Surrogate-model predictions for real and hypothetical materials:

rhombohedral KSmS$_{2}$(10$\bar{1}$4) grown on cubic Si(111), fit 2 | ML-r2SCAN+rVV10 | interface dipole -1.91 eV
orthorhombic Ta$_{3}$S$_{2}$(010) grown on rhombohedral GeSb$_{2}$Te$_{4}$(0001) | ML-r2SCAN+rVV10 | interface dipole 0.26 eV
orthorhombic GeSe(100) grown on trigonal BaMg$_{2}$Bi$_{2}$(0001) | ML-r2SCAN+rVV10 | interface dipole 0.23 eV
P21/c LaTaO4(001) on I-42d CuBS2(101) | ML-r2SCAN+rVV10 | interface dipole -1.11 eV
Fddd Ag2SO4(111) on Pca21 ZrO2(100) | ML-r2SCAN+rVV10 | interface dipole -0.96 eV
monoclinic Pt$_{6}$Si$_{5}$(001) grown on cubic LiCl(100) | ML-r2SCAN+rVV10 | interface dipole 1.01 eV
fcc Pt(100) grown on trigonal BaMg$_{2}$P$_{2}$(0001) | ML-r2SCAN+rVV10 | interface dipole 2.69 eV
Pm-3m TmIn3(110) on F-43m GaSb(110) | ML-r2SCAN+rVV10 | interface dipole -0.85 eV
tetragonal AgInS$_{2}$(110) grown on orthorhombic Sr$_{2}$SnS$_{4}$(100) | ML-r2SCAN+rVV10 | interface dipole 1.84 eV
Pnma ThS2(011) on P2/c MgWO4(110) | ML-r2SCAN+rVV10 | interface dipole 0.12 eV
hexagonal La(0001) grown on cubic ZnS(110) | ML-r2SCAN+rVV10 | interface dipole -1.03 eV
tetragonal NbAs(001) grown on rhombohedral CaSnF$_{6}$(01$\bar{1}$2) | ML-r2SCAN+rVV10 | interface dipole -0.09 eV
P-3m1 Ge2Sb2Te5(0001) on P63mc CdSe(0001)B, fit 3 | ML-r2SCAN+rVV10 | interface dipole -0.51 eV
P4/mbm Hf3Ge2(110) on Fd-3m C(110) | ML-r2SCAN+rVV10 | interface dipole -1.66 eV
cubic NaBr(110) grown on cubic Y$_{2}$O$_{3}$(110) | ML-r2SCAN+rVV10 | interface dipole 0.97 eV
I4/mcm RbN3(100) on F-43m AlP(111)A, fit 2 | ML-r2SCAN+rVV10 | interface dipole -1.93 eV
orthorhombic Ca$_{2}$Sn(100) grown on orthorhombic MgTi$_{2}$O$_{5}$(001) | ML-r2SCAN+rVV10 | interface dipole -0.83 eV
orthorhombic Sc$_{2}$S$_{3}$(001) grown on 1:2 ordered perovskite Ba$_{3}$MgNb$_{2}$O$_{9}$(01$\bar{1}$1) | ML-r2SCAN+rVV10 | interface dipole 1.08 eV
orthorhombic TiSi(110) grown on orthorhombic YCuS$_{2}$(001) | ML-r2SCAN+rVV10 | interface dipole -0.33 eV
P21/c HfO2(10-1) on P42/mnm ZnF2(100) | ML-r2SCAN+rVV10 | interface dipole -0.99 eV
fluorite ThO$_{2}$(111) grown on hexagonal BaAgSb(10$\bar{1}$0), fit 2 | ML-r2SCAN+rVV10 | interface dipole -0.51 eV
hexagonal LaSeF(10$\bar{1}$0) grown on tetragonal SnO$_{2}$(101) | ML-r2SCAN+rVV10 | interface dipole -1.18 eV
orthorhombic Ag$_{2}$GeS$_{3}$(100) grown on rhombohedral BaTiO$_{3}$(11$\bar{2}$0) | ML-r2SCAN+rVV10 | interface dipole 0.75 eV
P3121 Te(10-10) on Fd-3m Mg2GeO4(110) | ML-r2SCAN+rVV10 | interface dipole -0.73 eV
cubic MgTe$_{2}$(110) grown on cubic Bi$_{4}$Si$_{3}$O$_{12}$(110) | ML-r2SCAN+rVV10 | interface dipole 0.63 eV
BaNiO3 (10-10) with a rhombohedral BaTiO3 (11-20) overlayer | ML-r2SCAN+rVV10 | interface dipole 1.41 eV
tetragonal CdGeAs$_{2}$(101) grown on trigonal HfS$_{2}$(0001) | ML-r2SCAN+rVV10 | interface dipole -0.64 eV
spinel MgIn$_{2}$S$_{4}$(100) grown on perovskite NaZnF$_{3}$(010) | ML-r2SCAN+rVV10 | interface dipole 0.82 eV
tetragonal MnAl(001) grown on orthorhombic Ag$_{2}$SO$_{4}$(001) | ML-r2SCAN+rVV10 | interface dipole -0.77 eV
P4/mmm MnAl(001) on F-43m AlSb(110) | ML-r2SCAN+rVV10 | interface dipole -0.48 eV
Fm-3m SrS(100) on Cmc21 SrBi2Ta2O9(100) | ML-r2SCAN+rVV10 | interface dipole -1.99 eV
orthorhombic AlGaN$_{2}$(100) [wurtzite (11-20)] grown on tetragonal Ga$_{2}$AsP(100) [zincblende (110)] | ML-r2SCAN+rVV10 | interface dipole -0.30 eV